Machine-learning estimates for materials that may not exist (not first-principles results)

ML-DFT-HSE06 predicts that Tm(Mg) in copper magnesium oxide (Cu2MgO4) [No. 88] (remark: further charges may be stable; 4f levels left out) has an E(0/+1) - E_VBM of 2.00 eV.

ML-DFT-HSE06 gives Gd(Ni) in nickel molybdenum oxide (NiMoO4) [No. 13] (remark: further charges may be stable; 4f levels left out) an E(0/+1) - E_VBM of 2.94 eV.

ML-DFT-HSE06 predicts that V(O) in Sr4O3F2 [No. 12] (remark: further charges may be stable) has an E(0/+1) - E_VBM of 3.90 eV.

ML-DD-RSH-CAM gives N on O's site in C8H16Ba2O14 [P-1] (remark: further charges may be stable) an E(0/+1) - E_VBM of 4.07 eV.